Machine-learning estimates, not calculations

Calculations on Ge on Si's site next to interstitial H in 3C-SiC (F-43m) with ML-HSE06 hybrid DFT yield an association energy (neutral defects, > 0 is attractive) of 0.13 eV.
Calculations on the Ti_Hf–Li_Hf pair in monoclinic hafnium(IV) oxide (P2_1/c, No. 14) with ML-predicted HSE06 hybrid DFT yield an association energy (E_F at midgap, > 0 is attractive) of 0.41 eV.